Learned estimates of DFT results for possibly hypothetical materials (not first-principles results).

compound  space group  case  functional  remark  result
GdCuIn (11-20)  P-62m, hexagonal  -  an ML model of the study of adsorption in HSE06+D4 (starting from r2SCAN's structures)  -  H* adsorption energy ΔE<sub>ads</sub> (hybrid DFT, HSE06+D4) -0.95 eV
cadmium in aluminum at 900 K  -  -  ML-r²SCAN  -  ΔG<sub>seg</sub> at grain boundaries -0.37 eV
Ba<sub>4</sub>Fe<sub>6</sub>O<sub>13</sub>  I-43m, cubic  -  ML-r2SCAN+U  -  shear elastic modulus 22.9 GPa
La<sub>5</sub>Co<sub>2</sub>In  Immm, orthorhombic  -  ML-r²SCAN  -  ΔE<sub>f</sub> -0.13 eV atom⁻¹
monolayer α-In<sub>2</sub>Se<sub>3</sub> (tetrahedral indium down) supported on titanium nitride (110)  -  -  ML-r2SCAN+rVV10 with HSE06 band edges  this method failed a lab check  φ<sub>Bn</sub> 0.26 eV
Cu<sub>4</sub>AlSi  Cmcm, orthorhombic  -  ML-r²SCAN  -  predicted E<sub>gap</sub> 0.00 eV
Sr<sub>2</sub>YSbO<sub>6</sub>  Pbcn, orthorhombic  -  ML-r2SCAN+rVV10  -  bulk modulus 143 GPa
Pb<sub>4</sub>Hf<sub>3</sub>TiO<sub>12</sub>  I4mm, tetragonal  O-on-Ti antisite defect  an ML model of the study of a defect (r2SCAN, against HSE06's band edges)  further charges may be stable  E<sub>f</sub>(defect) at E<sub>F</sub> = (E<sub>V</sub> + E<sub>C</sub>)/2 for the most favorable chemical potentials 3.64 eV
ZrGe<sub>4</sub>Os<sub>4</sub>Rh<sub>3</sub>  P-62m, hexagonal  -  ML-r²SCAN  -  plasma frequency ω<sub>p</sub> 2.78 eV
cubic BaMoO<sub>3</sub> (100)/cubic boron nitride (110)  -  -  ML-r2SCAN+rVV10  this method failed a lab check  separation work 1.23 J/m^2
amorphous Si78B22 oxynitride with 18% N  -  -  ML-r2SCAN+rVV10  a learned potential made the glass  formation energy -2.47 eV atom⁻¹
potassium molybdate (111)  Fd-3m, cubic  from the bulk band edges  ML-r2SCAN+U  -  IP 5.37 eV
Fe<sub>3</sub>Ir  R-3m, rhombohedral  -  ML-r²SCAN  -  plasma frequency ω<sub>p</sub> 5.29 eV
In4AsP3  P-43m  Se on P's site, in the growth that favours it most  ML-r2SCAN+rVV10 with HSE06 band edges  further charges may be stable  defect formation enthalpy with the Fermi energy at midgap -0.20 eV
Ag<sub>3</sub>SbS<sub>4</sub>  I-42m, tetragonal  Ag vacancy migration, path: the easiest  ML-r2SCAN on a learned potential's paths  -  migration energy barrier 0.39 eV
La(CN<sub>2</sub>)I  P2<sub>1</sub>, monoclinic  -  ML-r²SCAN  -  r2SCAN-BTE orientationally averaged lattice thermal conductivity at room temperature in the isotopically pure limit 2.34 W/m-K